Formula & Space group & System & Theory & Remark & Result \\
\hline
La3Zr4NO4 & No. 164 & - & ML-r²SCAN & - & bulk modulus 140 GPa \\
a-Si29.1Sc5.1O65.8 & - & - & an ML model of a learned potential & - & density 2.33 g/cm^3 \\
Fe(111)/PrOCl(001) interface & - & - & ML-r2SCAN+rVV10 & this method failed a lab check & separation work 0.64 J m⁻² \\
amorphous Ta40Al35Hf25 oxide & - & - & ML-r²SCAN & a learned potential made the glass & low-frequency dielectric constant 14.6 \\
amorphous Al44Mg38Si18 oxide & - & - & ML-r2SCAN+rVV10 & a learned potential made the glass & density 2.93 g/cm^3 \\
Ca3V2O9 & No. 166 & neutral O monovacancy (v_O), O-rich & ML-r²SCAN & - & formation enthalpy 0.15 eV \\
In0.4375Ga0.5625As/In0.8125Al0.1875As0.9375Sb0.0625 on GaSb(110) & - & - & ML-HSE06 + spin-orbit coupling & this method failed a lab check & barrier height for holes going from In0.4375Ga0.5625As to In0.8125Al0.1875As0.9375Sb0.0625 0.15 eV \\
ScPt on ZnS(110) & - & - & ML-r²SCAN & - & specific interfacial energy -0.30 J m⁻² \\